# Approximate values from a learned model for real and hypothetical materials (not first-principles results)

1. Cs2MnTe2 (cesium manganese telluride) (No. 72), at T = 300 K: ML-r2SCAN+rVV10 lattice thermal conductivity κ_l in the absence of isotopic disorder 0.7 W/mK
2. GeBi6O12 (No. 2): ML-DFT (r2SCAN) mean κ_lat at 300 K with no phonon–isotope scattering (r2SCAN phonon BTE) 1.1 W/mK
3. Cs-In-Al-Bi compound Cs4InAlBi4 (No. 62), temperature: 300: ML-DFT (r2SCAN) mean κ_lat at 300 K with no phonon–isotope scattering (r2SCAN phonon BTE) 0.25 W/mK
4. TlTmS2 (thallium thulium sulfide) (No. 166), at T = 300 K: ML-r2SCAN+rVV10 lattice thermal conductivity κ_l in the absence of isotopic disorder 2.1 W/mK
5. CdZn2Be2S5 (cadmium zinc beryllium sulfide) (No. 1): ML-DFT (r2SCAN) mean κ_lat at 300 K with no phonon–isotope scattering (r2SCAN phonon BTE) 10 W/mK
6. RbTi2N3 (rubidium titanium nitride) (No. 36): ML-DFT (r2SCAN) mean κ_lat at 300 K with no phonon–isotope scattering (r2SCAN phonon BTE) 9 W/mK
7. magnesium tungstate (No. 88): ML-DFT (r2SCAN) mean κ_lat at 300 K with no phonon–isotope scattering (r2SCAN phonon BTE) 2.4 W/mK
8. Lu2O2Te (Amm2), at 300 K: ML-DFT (r2SCAN) lattice thermal conductivity κ_l in the absence of isotopic disorder 6 W/mK
9. GaFeSb2Te6 (No. 60), at T = 300 K: ML-r2SCAN+rVV10 lattice thermal conductivity κ_l in the absence of isotopic disorder 0.8 W/mK
10. MnAgPd3C2O12 (No. 7), at T = 300 K: ML-r2SCAN+rVV10 lattice thermal conductivity κ_l in the absence of isotopic disorder 4 W/mK
11. Ca2ScGaO5 (calcium scandium gallium oxide) (No. 46): ML-DFT (r2SCAN) mean κ_lat at 300 K with no phonon–isotope scattering (r2SCAN phonon BTE) 4 W/mK
12. Sr2ZnWO6 (P21/c), at 300 K: ML-DFT (r2SCAN) lattice thermal conductivity κ_l in the absence of isotopic disorder 2.6 W/mK
13. LiHg2InS4 (lithium mercury indium sulfide) (No. 82), at T = 300 K: ML-DFT (r2SCAN) lattice thermal conductivity κ_l in the absence of isotopic disorder 0.8 W/mK
14. RbNaLaAg(BO3)2 (No. 14), temperature: 300: ML-DFT (r2SCAN) mean κ_lat at 300 K with no phonon–isotope scattering (r2SCAN phonon BTE) 1.0 W/mK
15. LaScSe3 (lanthanum scandium selenide) (No. 62), at T = 300 K: ML-r2SCAN+rVV10 lattice thermal conductivity κ_l in the absence of isotopic disorder 2.0 W/mK
16. RbPd2F5 (rubidium palladium fluoride) (No. 74), at T = 300 K: ML-DFT (r2SCAN) lattice thermal conductivity κ_l in the absence of isotopic disorder 1.0 W/mK